Compound  Functional  Remark  Work of separation [J/m²]
Pb(001)/CrB-structured YSi(010)  ML-r2SCAN+rVV10  this method failed a lab check  1.3
Ag(111)/B-terminated aluminium diboride-structured TaB2(0001)  ML-r2SCAN+rVV10  this method failed a lab check  2.2
CoAl(110) on ZrN(001) (rock salt structure)  ML-r2SCAN+rVV10  this method failed a lab check  2.7
CoAl(110)/B-terminated aluminium diboride-structured HfB2(0001)  ML-r2SCAN+rVV10  this method failed a lab check  4.6